# Estimates from a network trained on simulations for materials that may not exist

Pb(111) on SnO2-ended BaSnO3(001) (cubic perovskite structure) by ML-r²SCAN+rVV10 with HSE06 band edges -> electron barrier -0.12 eV
Ag₂HgO₂ in Pbca by ML-r2SCAN meta-GGA -> mean electron effective mass 0.83 m_e
Pmc21 InGaN2(100) [wurtzite (11-20)] on C2/c LaNbO4(010) by ML-r²SCAN+rVV10 (remark: this method failed a lab check) -> work of separation 1.76 J/m²
cubic CdSe(100)/MgSe(100) junction by ML-r²SCAN+rVV10 with HSE06 band edges -> valence offset (film less substrate) 0.17 eV
MoS₂ monolayer in contact with Rh(110) by ML-r²SCAN+rVV10 -> unrelaxed work of separation 1.90 J/m²
CaPd₄Si₃ in P4/mmm by ML-r2SCAN meta-GGA -> predicted band gap 0.00 eV
Ga₁₆Ag₈SbAu₇Se₃₂ in P1̄, neutral vacancy on the gold sublattice (VAu), Au-rich regime by ML-r2SCAN meta-GGA -> formation energy 0.13 eV
Rb₃DyV₂O₈ in P3̄m1 by ML-HSE06 hybrid DFT (remark: 4f levels left out) -> predicted band gap 4.99 eV